Surrogate-model predictions

Task: estimate the ML-predicted r2SCAN+rVV10 result for the LaTe (100)/Mo5Ge3 (110) interface.
Answer: work of separation 1.86 J m⁻²

Task: estimate the ML-predicted r2SCAN+rVV10 result for I4/mcm Ta2B(001) on C2/m CoGe(001).
Answer: work of separation 4.84 J m⁻²

Task: estimate the ML-predicted r2SCAN+rVV10 result for R-3m Sr2NBr(0001) on I4/mmm Pr2O2Te(101).
Answer: work of separation 0.29 J m⁻²

Task: estimate the ML-predicted r2SCAN+rVV10 result for Im-3m K(111) on F-43m AlP(111)A (remark: this method failed a lab check: work of separation).
Answer: work of separation 0.82 J m⁻²

Q: What does ML-predicted r2SCAN+rVV10 give for Fd-3m Ge(100) on Fm-3m Rb2O(110)?
A: The work of separation is 1.49 J m⁻².

Q: What does ML-predicted r2SCAN+rVV10 give for the Ti2AlC (0001)/NiSb (0001) interface?
A: The work of separation is 4.15 J m⁻².

Task: estimate the ML-predicted r2SCAN+rVV10 result for the B13C2 (0001)/K3P (10-10) interface (remark: this method failed a lab check: work of separation).
Answer: work of separation 1.08 J m⁻²

Task: estimate the ML-predicted r2SCAN+rVV10 result for the PdCu3 (110)/In (001) interface.
Answer: work of separation 2.74 J m⁻²

Q: What does ML-predicted r2SCAN+rVV10 give for the interface between Pd (111) and C-terminated Ti3AlC (111) (antiperovskite structure) (remark: this method has passed no lab check, and failed one on pairs that react)?
A: The work of separation is 4.45 J m⁻².

Task: estimate the ML-predicted r2SCAN+rVV10 result for the Ti (10-10)/Li2CN2 (101) interface (remark: this method failed a lab check: work of separation).
Answer: work of separation 1.15 J m⁻²

Q: What does ML-predicted r2SCAN+rVV10 give for the ZnSe (111)A/AlP (111)A interface?
A: The work of separation is 1.03 J m⁻².

Q: What does ML-predicted r2SCAN+rVV10 give for I4/mmm Th2N2Te(101) on F-43m SiC(110)?
A: The work of separation is 1.18 J m⁻².

Q: What does ML-predicted r2SCAN+rVV10 give for Cmcm NiB(010) on Fd-3m HfMo2(110)?
A: The work of separation is 4.29 J m⁻².

Q: What does ML-predicted r2SCAN+rVV10 give for the hexagonal BN (0001)/ZnGeP2 (110) interface?
A: The work of separation is 0.3 J m⁻².

Q: What does ML-predicted r2SCAN+rVV10 give for the ThNi2 (0001)/CsN3 (110) interface (remark: this method failed a lab check: work of separation)?
A: The work of separation is 0.31 J m⁻².

Q: What does ML-predicted r2SCAN+rVV10 give for the interface between Os (0001) and Nb2O5 (100) (B-type pentoxide structure) (remark: this method failed a lab check: a work of adhesion's change between two substrates)?
A: The work of separation is 1.54 J m⁻².

Task: estimate the ML-predicted r2SCAN+rVV10 result for the ScGe (010)/CdF2 (111) interface (remark: this method failed a lab check: work of separation).
Answer: work of separation 1.38 J m⁻²

Task: estimate the ML-predicted r2SCAN+rVV10 result for the BaS3 (100)/RbHoS2 (0001) interface.
Answer: work of separation 0.44 J m⁻²

Q: What does ML-predicted r2SCAN+rVV10 give for the Ba2NF (01-12)/RuGa2 (001) interface?
A: The work of separation is 0.78 J m⁻².

Q: What does ML-predicted r2SCAN+rVV10 give for the α-W (111)/CoPt (001) interface?
A: The work of separation is 5.18 J m⁻².

Task: estimate the ML-predicted r2SCAN+rVV10 result for the Re (10-10)/tetragonal PbTiO3 (210) interface (remark: this method failed a lab check: work of separation).
Answer: work of separation 2.27 J m⁻²

Task: estimate the ML-predicted r2SCAN+rVV10 result for Fm-3m Au(110) on I-42d AgGaS2(101) (remark: this method failed a lab check: work of separation).
Answer: work of separation 1.19 J m⁻²

Q: What does ML-predicted r2SCAN+rVV10 give for I4/mcm W2B(101) on I4/mmm WSi2(001)?
A: The work of separation is 4.71 J m⁻².

Q: What does ML-predicted r2SCAN+rVV10 give for Pm-3m PdCu3(110) on C2/c BiO2(100) (remark: this method failed a lab check: work of separation)?
A: The work of separation is 1.7 J m⁻².